Estimates, from a fitted model

# ML-estimated heat of formation [eV/atom]; ML-estimated melting point [K]; ML-estimated bulk modulus B [GPa]; ML-estimated Debye θ [kelvins]
Pd16Bi7: -0.31 1167 127 188
Mo5In4Er2O19: -2.32 1649 154 429
Se0.6S0.4: 0.01 407 11.6 149
Co9.35Mo3.65: -0.03 1625 237 501
IrB3: -0.14 1836 275 489
Rb2TePt6: -0.31 1473 91 155
Ga3Sm: -0.58 1301 70 279
YBrO [No. 129]: -3.31 1635 44.3 266
La(HS)3: -1.05 803 28.7 271
Sr3N2: -0.70 1527 61 292
Rb2NiF4: -2.71 1180 45.5 313
TlHo3: -0.36 1583 54 173
V6Sn5: -0.16 1509 108 356
In0.927Te0.3S0.7: -0.59 1053 36.2 190
BiSeCl [No. 186]: -0.66 806 30.4 154
PW3: -0.21 2272 303 313
Au3Se4: 0.00 752 31.4 150
Yb2Se3S12 [P21/c]: -0.59 664 17.8 184
BeS2: -0.77 1206 95 562
Fe0.9Cr0.1N0.91: -0.25 1614 188 522
SbTe2: -0.08 820 35.3 157
AlMg2Ca2F11: -4.02 1296 80 497
IrBeSe3: -0.57 1445 85 264
Mn2Ga2BeO8: -2.18 1608 184 604
HNSr: -0.76 1041 51 332
MgSeO4: -1.67 1164 62 482
AgSb4: 0.03 639 51 176
Rb4CaBr6: -2.15 950 14.6 144
Al1.45Cu0.55Nb: -0.45 1785 157 522
EuBr3: -2.03 879 23.8 149
CaAlSiO4H [C2/c]: -2.92 1464 98 628
Be(AsF6)F: -2.62 401 12.3 256